Compound, Symmetry, System, Theory, Remark, E(1+/0) - E_VBM [eV]
CaYCuTeSe2, Cmcm, point defect Cl_{Se}, ML-r2SCAN+rVV10 with HSE06 band edges, further charges may be stable, 1.4
ordered CaMgGe0.5Si0.5, P4mm, point defect Ni_{Ca}, ML-r2SCAN with HSE06 band edges, further charges may be stable, 0.0
AlSiP3, Pnma, point defect C_{P}, ML-r2SCAN with HSE06 band edges, further charges may be stable, 0.0
Ba2ZnN2, I4/mmm, point defect V_{N}, ML-DD-RSH-CAM, further charges may be stable, 1.6
CsBiTe2, R-3m, point defect H_{i}, ML-DD-RSH-CAM, further charges may be stable, 1.3
Li4TeO5, I4/m, point defect H_{i}, ML-hybrid DFT (HSE06), further charges may be stable, 3.7
Au2SnSeS2, Cmc21, point defect Br_{Se}, ML-r2SCAN+rVV10 with HSE06 band edges, further charges may be stable, 0.9
CsSbH2Br8, P-1, point defect Sb_{i}, ML-r2SCAN+rVV10 with HSE06 band edges, further charges may be stable, 1.4
Na6GaAs3, P-1, interstitial Na, ML-hybrid DFT (HSE06), further charges may be stable, 1.2
NaZnNO4, P21/c, point defect Na_{i}, ML-DD-RSH-CAM, further charges may be stable, 6.7
magnesium orthotellurate, R-3, point defect N_{O}, ML-r2SCAN with HSE06 band edges, further charges may be stable, 1.4
Sr3W2O9, C2/c, point defect Nd_{Sr}, ML-r2SCAN with HSE06 band edges, further charges may be stable; 4f levels left out, 3.7
CsPbF5, Imma, point defect Au_{F}, ML-hybrid DFT (HSE06), further charges may be stable, 3.2
Cu2HgSiSe4, Pmn21, point defect Si_{Cu}, ML-r2SCAN with HSE06 band edges, further charges may be stable, 1.0
In2(CN2)3, R-3c, point defect N_{i}, ML-hybrid DFT (HSE06), further charges may be stable, 1.0
Li8N2Se, I41md, Se on N's site, ML-DD-RSH-CAM, further charges may be stable, 3.8
ordered KLiSe0.5S0.5, P4mm, point defect Ni_{K}, ML-r2SCAN+rVV10 with HSE06 band edges, further charges may be stable, 1.3
Zr3O3N2, Cm, point defect Ga_{Zr}, ML-hybrid DFT (HSE06), further charges may be stable, 0.6
zinc tin nitride, I-42d, point defect N_{Zn}, ML-DD-RSH-CAM, further charges may be stable, 1.4
cadmium monosulfide, P42/m, point defect Cl_{S}, ML-hybrid DFT (HSE06), further charges may be stable, 2.3
Cs3In2F9, P-3m1, point defect V_{F}, ML-hybrid DFT (HSE06), further charges may be stable, 5.4
copper cadmium germanium sulfide, Pmn21, point defect Al_{Ge}, ML-r2SCAN with HSE06 band edges, further charges may be stable, 0.0
In2MoO6, P42/mnm, point defect H_{i}, ML-hybrid DFT (HSE06), further charges may be stable, 2.2
calcium dihydrogen pyrophosphate, C2/c, point defect F_{O}, ML-hybrid DFT (HSE06), further charges may be stable, 4.9